These calculated values have been blurred a little, so none is exact

approximate HSE06 gives C on N's site next to Mn on Ga's site in wurtzite GaN a CBM-referenced depth of ε(+1/0) of 2.22 eV. approximate HSE06 gives substitutional Si on the Al site directly beside a vacant La site in rhombohedral LaAlO3 (remark: the host may rearrange around Si_Al–v_La(0)) a distance of the 0/-1 level below the conduction band of 4.53 eV. approximate HSE06 predicts that Mg on Al's site in α-Al2O3 has a +1/0 thermodynamic level below the CBM of 8.18 eV. approximate HSE06 gives Al on Si's site next to Mg on Si's site in β-Si3N4 a -2/-3 thermodynamic level below the CBM of 2.99 eV. approximate HSE06 gives a nearest-neighbor pair of a nitrogen interstitial and substitutional sulfur on the oxygen sublattice in monoclinic HfO2 (space group P21/c) (remark: S_O–N_i(-1) can rearrange into a lower defect; S_O–N_i(-3) may not be converged; S_O–N_i can rearrange into a lower defect; a level of S_O–N_i may be missing) a ε(-1/-3) measured down from the conduction band edge of 1.89 eV. approximate HSE06 predicts that an interstitial H atom paired with an extra H atom between lattice sites at nearest-neighbour distance in 3C-SiC has a charge transition level (+2/0) below the conduction band minimum of 1.36 eV. approximate HSE06 gives the nearest-neighbour pair of N at a site normally held by O and the V_O defect in α-quartz SiO2 (space group P3221) (remark: N_O–v_O(+1) has rearranged away from the named sites; N_O–v_O(0) has rearranged away from the named sites) a +1/0 thermodynamic level below the CBM of 3.76 eV. approximate HSE06 gives Si at a site normally held by Ga with substitutional Fe on the Ga site as its nearest neighbour in β-Ga2O3 a transition level below conduction band (+2/+1) of 3.98 eV.